Estimated by a model fitted to DFT

Within ML-predicted r2SCAN+rVV10, ScN(100)/AgBr(100) is found to have a W_sep of 0.64 J/m².
Within ML-predicted r2SCAN+rVV10, Fm-3m Cu(111) on P-3m1 CaMg2Sb2(0001) (remark: this method failed a lab check: work of separation) is found to have a W_sep of 1.45 J/m².
Within ML-predicted r2SCAN+rVV10, CrB₄(100)/CoPt(100) is found to have a W_sep of 4.8 J/m².
KMgF₃(110)/Ge(110) was studied in ML-predicted r2SCAN+rVV10, where its W_sep equals 0.7 J/m².
MoB₂(101̄4)/CrSb(101̄0) was studied in ML-predicted r2SCAN+rVV10, where its W_sep equals 1.9 J/m².
Within ML-predicted r2SCAN+rVV10, ScGe(111)/SrCN₂(011̄2) (remark: this method failed a lab check: work of separation) is found to have a W_sep of 0.76 J/m².
P63/mmc NiSb(10-11) on Cmcm ScGe2(010) was studied in ML-predicted r2SCAN+rVV10, where its W_sep equals 2.7 J/m².
Tl(101̄1)/Pd₂Si(101̄0) was studied in ML-predicted r2SCAN+rVV10, where its W_sep equals 1.87 J/m².
Within ML-predicted r2SCAN+rVV10, LaCuOS(102)/BiOCl(001) is found to have a W_sep of 0.6 J/m².
Within ML-predicted r2SCAN+rVV10, P63/mmc Mg(0001) on Fd-3m LaRu2(111) is found to have a W_sep of 1.76 J/m².
NbPd₃(101)/Mo₃Si(110) was studied in ML-predicted r2SCAN+rVV10, where its W_sep equals 5.41 J/m².
TaB₂(101̄1)/PdTe₂(0001) was studied in ML-predicted r2SCAN+rVV10, where its W_sep equals 1.1 J/m².
ZrMo₂(100)/Re(101̄1) was studied in ML-predicted r2SCAN+rVV10, where its W_sep equals 5.43 J/m².
P-3m1 La2O3(01-11) on R-3m RbLuS2(0001) was studied in ML-predicted r2SCAN+rVV10, where its W_sep equals 0.24 J/m².
Within ML-predicted r2SCAN+rVV10, Pt₂Si(100)/TaRu(110) is found to have a W_sep of 4.19 J/m².
YCu₅(101̄0)/Ti₂O₃(011̄2) was studied in ML-predicted r2SCAN+rVV10, where its W_sep equals 1.99 J/m².
Fm-3m CoSi2(110) on P63/mmc Ti(0001) was studied in ML-predicted r2SCAN+rVV10, where its W_sep equals 4.96 J/m².
δ-NbN(100)/Mn₂Au(103) was studied in ML-predicted r2SCAN+rVV10, where its W_sep equals 2.06 J/m².
Within ML-predicted r2SCAN+rVV10, SiO₂(001) [P4₁2₁2]/CaPdF₆(101̄1) is found to have a W_sep of 1.45 J/m².
AuZn(110)/Ca₄As₂O(101) was studied in ML-predicted r2SCAN+rVV10 (remark: this method failed a lab check: work of separation), where its W_sep equals 1.4 J/m².
Within ML-predicted r2SCAN+rVV10, Fm-3m LaTe(100) on I-42d CuPN2(101) (remark: this method failed a lab check: work of separation) is found to have a W_sep of 3.02 J/m².
CrO₂(100)/MnPt(101) was studied in ML-predicted r2SCAN+rVV10, where its W_sep equals 2.32 J/m².
Within ML-predicted r2SCAN+rVV10, PtSi(101)/LaVO₄(010) (remark: this method failed a lab check: work of separation) is found to have a W_sep of 0.72 J/m².
P63/mmc PtSb(10-10) on I4/mcm TiSb2(101) was studied in ML-predicted r2SCAN+rVV10, where its W_sep equals 1.24 J/m².
Within ML-predicted r2SCAN+rVV10, Fm-3m Rh(100) on I41/a SrMoO4(101) (remark: this method failed a lab check: work of separation) is found to have a W_sep of 0.88 J/m².
Within ML-predicted r2SCAN+rVV10, bcc W(111)/ZnTiO₃(0001) (remark: this method failed a lab check: work of separation) is found to have a W_sep of 2.28 J/m².
Within ML-predicted r2SCAN+rVV10, Au(100)/CaMoO₄(001) (remark: this method failed a lab check: work of separation) is found to have a W_sep of 0.53 J/m².
Ru(0001)/InS(100) was studied in ML-predicted r2SCAN+rVV10 (remark: this method failed a lab check: work of separation), where its W_sep equals 1.93 J/m².
Cu₂SnTe₃(010)/Cu(110) was studied in ML-predicted r2SCAN+rVV10, where its W_sep equals 1.71 J/m².
Within ML-predicted r2SCAN+rVV10, TaSi₂(101̄1)/Rb₂PtS₂(011) (remark: this method failed a lab check: work of separation) is found to have a W_sep of 0.6 J/m².
Within ML-predicted r2SCAN+rVV10, Fd-3m YIr2(110) on P63/mmc Re(10-10) is found to have a W_sep of 4.65 J/m².
NdTe(100)/TaON(111̄) was studied in ML-predicted r2SCAN+rVV10 (remark: this method failed a lab check: work of separation), where its W_sep equals 1.24 J/m².